- orthorhombic Mg2CuF6 [Cmce]: ML-DFT-r2SCAN Debye temperature ΘD based on the mean phonon frequency ⟨ω⟩ 594 K
- OS [P1]: ML-r2SCAN+rVV10 Debye temperature ΘD based on the mean phonon frequency ⟨ω⟩ 751 K
- tetragonal EuZnSbF [P4/nmm]: ML-DFT-r2SCAN Debye temperature ΘD based on the mean phonon frequency ⟨ω⟩ 261 K
- cubic MnPdSn [F-43m]: ML-DFT-r2SCAN Debye temperature ΘD based on the mean phonon frequency ⟨ω⟩ 254 K
- tetragonal Li2ZnGeS4 [I-4]: ML-DFT-r2SCAN Debye temperature ΘD based on the mean phonon frequency ⟨ω⟩ 483 K
- P2S5 [C2/c]: ML-r2SCAN+rVV10 Debye temperature ΘD based on the mean phonon frequency ⟨ω⟩ 532 K
- tetragonal Sc5Ca3N8 [I4/mmm]: ML-DFT-r2SCAN Debye temperature ΘD based on the mean phonon frequency ⟨ω⟩ 641 K
- triclinic Y3Lu3RuS6O4 [P-1]: ML-DFT-r2SCAN Debye temperature ΘD based on the mean phonon frequency ⟨ω⟩ 470 K
- rhombohedral Rb3Ru2O6 [R3]: ML-DFT-r2SCAN Debye temperature ΘD based on the mean phonon frequency ⟨ω⟩ 547 K
- Sc3HfAs4 [Cmmm]: ML-DFT-r2SCAN Debye temperature ΘD based on the mean phonon frequency ⟨ω⟩ 341 K
- cubic Cs2O [Fm-3m]: ML-r2SCAN+rVV10 Debye temperature ΘD based on the mean phonon frequency ⟨ω⟩ 209 K
- cubic SrLu2O4 [Fd-3m]: ML-DFT-r2SCAN Debye temperature ΘD based on the mean phonon frequency ⟨ω⟩ 550 K
- trigonal ScSnSbO6 [P-31c]: ML-DFT-r2SCAN Debye temperature ΘD based on the mean phonon frequency ⟨ω⟩ 753 K
- orthorhombic UTiTa2O10 [Fddd]: ML-DFT-r2SCAN Debye temperature ΘD based on the mean phonon frequency ⟨ω⟩ 700 K
- monoclinic Cs2TiVS4O16 [C2/m]: ML-r2SCAN+U Debye temperature ΘD based on the mean phonon frequency ⟨ω⟩ 923 K
- RaMoO4 [I41/a]: ML-DFT-r2SCAN Debye temperature ΘD based on the mean phonon frequency ⟨ω⟩ 649 K
- rhombohedral NaHoS2 [R-3m]: ML-r2SCAN+rVV10 Debye temperature ΘD based on the mean phonon frequency ⟨ω⟩ 347 K
- hexagonal Ti7Ge [P-6m2]: ML-DFT-r2SCAN Debye temperature ΘD based on the mean phonon frequency ⟨ω⟩ 385 K
- tetragonal HgAl2Te4 [I-42m]: ML-r2SCAN+rVV10 Debye temperature ΘD based on the mean phonon frequency ⟨ω⟩ 280 K
- triclinic Ba11Nb6S28 [P1]: ML-r2SCAN+rVV10 Debye temperature ΘD based on the mean phonon frequency ⟨ω⟩ 362 K
- La2AlO3N [I4mm]: ML-DFT-r2SCAN Debye temperature ΘD based on the mean phonon frequency ⟨ω⟩ 626 K
- ZrP2O6F2 [P-3m1]: ML-r2SCAN+rVV10 Debye temperature ΘD based on the mean phonon frequency ⟨ω⟩ 935 K
- trigonal SrBIrO6 [P-31c]: ML-DFT-r2SCAN Debye temperature ΘD based on the mean phonon frequency ⟨ω⟩ 834 K
- Na4HgFeGe2S8 [Amm2]: ML-DFT-r2SCAN Debye temperature ΘD based on the mean phonon frequency ⟨ω⟩ 362 K
- tetragonal Ag2ZnGaSe4 [I-4]: ML-r2SCAN+rVV10 Debye temperature ΘD based on the mean phonon frequency ⟨ω⟩ 255 K
- orthorhombic TlHSiO4 [Pnma]: ML-DFT-r2SCAN Debye temperature ΘD based on the mean phonon frequency ⟨ω⟩ 1135 K
- Sr2Zn2O2TeS [P3m1]: ML-DFT-r2SCAN Debye temperature ΘD based on the mean phonon frequency ⟨ω⟩ 390 K
- cubic ordered MgSe0.875S0.125 [F-43m]: ML-DFT-r2SCAN Debye temperature ΘD based on the mean phonon frequency ⟨ω⟩ 376 K
- triclinic NiSb2F8 [P-1]: ML-r2SCAN+U+rVV10 Debye temperature ΘD based on the mean phonon frequency ⟨ω⟩ 492 K
- rhombohedral InDySe2 [R-3m]: ML-DFT-r2SCAN Debye temperature ΘD based on the mean phonon frequency ⟨ω⟩ 196 K
- cubic Cu3MgS4 [P-43m]: ML-DFT-r2SCAN Debye temperature ΘD based on the mean phonon frequency ⟨ω⟩ 407 K
- monoclinic ordered Al1.5Ga0.5Si3Sb2 [P2_1]: ML-r2SCAN+rVV10 Debye temperature ΘD based on the mean phonon frequency ⟨ω⟩ 465 K